1. intermetallic Ti12InAl3 [P4/mmm]: ML-r2SCAN meta-GGA abs. cross section per particle volume (small sphere in water, 400–700 nm) 15 μm²/μm³